## RhAl2 in Fm-3m
ML-PBEsol + spin-orbit coupling results
room-temperature resistivity: 9.6 μΩ·cm

## Li2La3C in Pmm2, #25
ML-r²SCAN results
room-temperature resistivity: 109 μΩ·cm

## Se3BeAl5 in P-62m, #189
ML-GGA-PBEsol results
room-temperature resistivity: 24.6 μΩ·cm

## Ni3In in Pm-3m, #221
ML-GGA-PBEsol results
room-temperature resistivity: 10.7 μΩ·cm

## Ti2ReB2 in P4/mbm, #127
ML-r²SCAN results
room-temperature resistivity: 10.7 μΩ·cm

## Rb2KGa9Au6 in Cmmm
ML-r²SCAN results
room-temperature resistivity: 38.8 μΩ·cm

## SrCa4Au2 in P2_1/m, #11
ML-r²SCAN results
room-temperature resistivity: 42.2 μΩ·cm

## YTi4Fe4Ge3 in Pmmn, #59
ML-r²SCAN results
room-temperature resistivity: 83 μΩ·cm

## Te3Ni2Ge3 in Cmcm, #63
ML-r²SCAN results
room-temperature resistivity: 48 μΩ·cm

## Sr15Y6Co4Si15 in Cm, #8
ML-r²SCAN results
room-temperature resistivity: 184 μΩ·cm

## BaPd2In2 in P4/mmm, #123
ML-GGA-PBEsol results
room-temperature resistivity: 25.6 μΩ·cm

## ScPt2Si3 in I4/mmm, #139
ML-GGA-PBEsol results
room-temperature resistivity: 51 μΩ·cm

## Zr2TaIr3 in Immm, #71
ML-GGA-PBEsol results
room-temperature resistivity: 24.2 μΩ·cm

## BaGa2 in P6/mmm, #191
ML-GGA-PBEsol results
room-temperature resistivity: 77 μΩ·cm

## LiTa2C3 in P-1, #2
ML-GGA-PBEsol results
room-temperature resistivity: 34.2 μΩ·cm

## YCuIn4 in Cmcm
ML-r²SCAN results
room-temperature resistivity: 23.6 μΩ·cm